## Al0.3125Ga0.6875As0.0625P0.9375/Al0.9375Ga0.0625As0.5625P0.4375 on GaAs(110)
ML-HSE06 with spin–orbit coupling results
remark: this method failed a lab check
conduction band offset of Al0.9375Ga0.0625As0.5625P0.4375 with respect to Al0.3125Ga0.6875As0.0625P0.9375: -0.1 eV

## Ge/GeSn (3.125% Sn) on Si0.875Ge0.125(001)
ML-HSE06 with spin–orbit coupling results
remark: this method failed a lab check
conduction band offset of Ge0.96875Sn0.03125 with respect to Ge: 0.0 eV

## In0.3125Ga0.6875As/AlP on InP(110)
ML-HSE06 with spin–orbit coupling results
remark: this method failed a lab check
conduction band offset of AlP with respect to In0.3125Ga0.6875As: 0.3 eV

## Al0.75Ga0.25As0.375P0.4375Sb0.1875/HgZnSe (50% Hg) on InP(001)
ML-HSE06 with spin–orbit coupling results
remark: this method failed a lab check
conduction band offset of Hg0.5Zn0.5Se with respect to Al0.75Ga0.25As0.375P0.4375Sb0.1875: -0.9 eV

## GaAsSb (62.5% Sb)/AlAs on GaSb(001)
ML-HSE06 with spin–orbit coupling results
remark: this method failed a lab check
conduction band offset of AlAs with respect to GaAs0.375Sb0.625: 0.2 eV

## InAs/InGaSb (37.5% In) on In0.25Al0.75Sb(001)
ML-HSE06 with spin–orbit coupling results
remark: this method failed a lab check
conduction band offset of In0.375Ga0.625Sb with respect to InAs: 0.7 eV

## GaAsP (18.75% P)/Al0.4375Ga0.5625As0.5625Sb0.4375 on GaAs(001)
ML-HSE06 with spin–orbit coupling results
remark: this method failed a lab check
conduction band offset of Al0.4375Ga0.5625As0.5625Sb0.4375 with respect to GaAs0.8125P0.1875: 0.2 eV

## In0.5Ga0.5P/AlAs0.6875P0.3125 on GaAs0.8125P0.1875(001)
ML-HSE06 with spin–orbit coupling results
remark: this method failed a lab check
conduction band offset of AlAs0.6875P0.3125 with respect to In0.5Ga0.5P: -0.2 eV

## InAsSb (31.25% Sb)/In0.25Al0.75As0.1875Sb0.8125 on GaSb(110)
ML-HSE06 with spin–orbit coupling results
remark: this method failed a lab check
conduction band offset of In0.25Al0.75As0.1875Sb0.8125 with respect to InAs0.6875Sb0.3125: 1.2 eV

## Al0.375Ga0.625As/Al0.125Ga0.875As0.25P0.75 on InP(001)
ML-HSE06 with spin–orbit coupling results
remark: this method failed a lab check
conduction band offset of Al0.125Ga0.875As0.25P0.75 with respect to Al0.375Ga0.625As: -0.1 eV

## GaSb/Hg0.3125Mg0.6875S0.875Te0.125 on Al0.0625Ga0.9375Sb(001)
ML-HSE06 with spin–orbit coupling results
remark: this method failed a lab check
conduction band offset of Hg0.3125Mg0.6875S0.875Te0.125 with respect to GaSb: -0.3 eV

## In0.25Ga0.75As0.3125Sb0.6875/Hg0.375Cd0.625S0.0625Se0.9375 on InP(110)
ML-HSE06 with spin–orbit coupling results
remark: this method failed a lab check
conduction band offset of Hg0.375Cd0.625S0.0625Se0.9375 with respect to In0.25Ga0.75As0.3125Sb0.6875: -0.8 eV

## In0.1875Ga0.8125As0.5P0.5/In0.5Al0.0625Ga0.4375As0.1875P0.8125 on Ge(001)
ML-HSE06 with spin–orbit coupling results
remark: this method failed a lab check
conduction band offset of In0.5Al0.0625Ga0.4375As0.1875P0.8125 with respect to In0.1875Ga0.8125As0.5P0.5: 0.0 eV

## ZnCdSe (18.75% Zn)/In0.3125Al0.6875As0.5Sb0.5 on Zn0.125Cd0.875Se(001)
ML-HSE06 with spin–orbit coupling results
remark: this method failed a lab check
conduction band offset of In0.3125Al0.6875As0.5Sb0.5 with respect to Zn0.1875Cd0.8125Se: 0.9 eV

## InGaP (31.25% In)/ZnSTe (31.25% Te) on Al0.0625Ga0.9375P(001)
ML-HSE06 with spin–orbit coupling results
remark: this method failed a lab check
conduction band offset of ZnS0.6875Te0.3125 with respect to In0.3125Ga0.6875P: 0.0 eV

## In0.625Al0.1875Ga0.1875As/Al0.875Ga0.125P0.75Sb0.25 on In0.25Al0.75As(001)
ML-HSE06 with spin–orbit coupling results
remark: this method failed a lab check
conduction band offset of Al0.875Ga0.125P0.75Sb0.25 with respect to In0.625Al0.1875Ga0.1875As: 0.3 eV

## HgZnSe (31.25% Hg)/In0.6875Al0.3125As0.75Sb0.25 on InP(001)
ML-HSE06 with spin–orbit coupling results
remark: this method failed a lab check
conduction band offset of In0.6875Al0.3125As0.75Sb0.25 with respect to Hg0.3125Zn0.6875Se: 0.3 eV

## GaAsSb (18.75% Sb)/InGaSb (25% In) on InP(001)
ML-HSE06 with spin–orbit coupling results
remark: this method failed a lab check
conduction band offset of In0.25Ga0.75Sb with respect to GaAs0.8125Sb0.1875: 0.5 eV

## Al0.0625Ga0.9375As0.5Sb0.5/In0.3125Ga0.6875As0.3125Sb0.6875 on InP(110)
ML-HSE06 with spin–orbit coupling results
remark: this method failed a lab check
conduction band offset of In0.3125Ga0.6875As0.3125Sb0.6875 with respect to Al0.0625Ga0.9375As0.5Sb0.5: 0.0 eV

## MgZnO (12.5% Mg)/GaN on Mg0.125Zn0.875O(10−10)
ML-HSE06 with spin–orbit coupling results
remark: this method failed a lab check
conduction band offset of GaN with respect to Mg0.125Zn0.875O: 0.1 eV

## GaAsP (62.5% P)/AlGaP (50% Al) on GaAs(001)
ML-HSE06 with spin–orbit coupling results
remark: this method failed a lab check
conduction band offset of Al0.5Ga0.5P with respect to GaAs0.375P0.625: -0.3 eV

## Al0.5Ga0.5As0.9375Sb0.0625/Hg0.3125Cd0.6875S0.375Se0.625 on GaP(001)
ML-HSE06 with spin–orbit coupling results
remark: this method failed a lab check
conduction band offset of Hg0.3125Cd0.6875S0.375Se0.625 with respect to Al0.5Ga0.5As0.9375Sb0.0625: -1.0 eV

## Zn0.875Mg0.125Se0.9375Te0.0625/In0.0625Al0.25Ga0.6875As on AlP(001)
ML-HSE06 with spin–orbit coupling results
remark: this method failed a lab check
conduction band offset of In0.0625Al0.25Ga0.6875As with respect to Zn0.875Mg0.125Se0.9375Te0.0625: 0.1 eV

## GaAs/InGaAs (6.25% In) on GaAs(001)
ML-HSE06 with spin–orbit coupling results
remark: this method failed a lab check
conduction band offset of In0.0625Ga0.9375As with respect to GaAs: -0.1 eV